Formula & Theory & Remark & Hole barrier from the first layer into the second [eV] \\
\hline
β-Al1.25Ga0.75O3/β-Al0.5In0.25Ga1.25O3 on β-Al0.75Ga1.25O3(010) & an ML model of a dielectric-dependent hybrid + spin-orbit coupling & this method failed a lab check & -0.20 \\